Predictions of a model fitted to DFT for real and hypothetical materials (not simulated directly):

We ran ML-r²SCAN+rVV10 on bilayer NbMn₂Te₂ (remark: this method failed a lab check) and found that its interlayer separation energy is 0.353 J/m2. We ran ML-r²SCAN+rVV10 on bilayer CrSe₂ (remark: this method failed a lab check) and found that its interlayer separation energy is 0.441 J/m2. We ran ML-r²SCAN+rVV10 on bilayer FeTe2 (remark: this method failed a lab check) and found that its interlayer separation energy is 0.446 J/m2. When bilayer Pt2InSe3 is calculated with ML-r²SCAN+rVV10 (remark: this method failed a lab check), the interlayer separation energy is 0.539 J/m2. We ran ML-r²SCAN+rVV10 on bilayer CaFCl (remark: this method failed a lab check) and found that its interlayer separation energy is 0.290 J/m2. When bilayer NbAgP₂Se₆ is calculated with ML-r²SCAN+rVV10 (remark: this method failed a lab check), the interlayer separation energy is 0.274 J/m2. When bilayer Ta₃GeSe₆ is calculated with ML-r²SCAN+rVV10 (remark: this method failed a lab check), the interlayer separation energy is 0.367 J/m2. When bilayer TaFeTe₄ is calculated with ML-r²SCAN+rVV10 (remark: this method failed a lab check), the interlayer separation energy is 0.360 J/m2.